None of the values below was calculated or measured; each is a machine-learned estimate of what the named method would yield. Some random noise has been added.

For reference, the ML-predicted r2SCAN impurity-modified work of separation for the Au (001)/Ta<sub>2</sub>B (101) interface after the addition of a sheet density of 1.2e15 N atoms per cm² (remark: not checked against measurements) is 0.57 J/m².
The short answer is that the ML-predicted r2SCAN+rVV10 separation energy per unit area (after relaxation, impurity kept on the side that minimizes the energy) for the Os (0001)-on-ZnO (10-10) interface carrying O at 11.9 atoms per nm² (remark: this method failed a lab check: a work of adhesion's change between two substrates) is 0.71 J/m².
According to ML-predicted HSE06, the E_bind for neutral defects (positive means attraction) for the complex formed by a substitutional Re dopant and a substitutional La dopant (ReGe–LaGe) in diamond-cubic Ge (No. 227) equals 1.7 eV.
Within ML-predicted HSE06, the total binding energy (neutral cluster relative to all its separate neutral parts, positive if bound) for a dopant-vacancy complex of composition AlSb3V in Si-I comes to 6.23 eV.
Method: ML-predicted r2SCAN; property: segregation energy; structure: a single C atom replacing Si at the interface between LaPd<sub>3</sub> and Si (100) (remark: an idealized interface); value: about -0.5 eV.
For the interfacial segregation energy (energy at the preferred interface site, taking the semiconductor interior as zero) of one Hf atom in an interstitial position at the junction of TaGe<sub>2</sub> and Si (110) (remark: an idealized interface), ML-predicted r2SCAN yields -3.16 eV.
What does ML-predicted r2SCAN give for the relaxed work of adhesion of Pt (111)/PtCoO<sub>2</sub> (01-12) with S at 11.6 atoms per nm² between film and substrate (remark: not checked against measurements)? 0.8 J/m².
Q: What is the ML-predicted r2SCAN dopant segregation energy (positive if the dopant prefers the semiconductor interior to every interface site) for the Hf interstitial at the buried interface of EuSi<sub>2</sub>-covered Si (110) (remark: an idealized interface)? A: -3.1 eV.
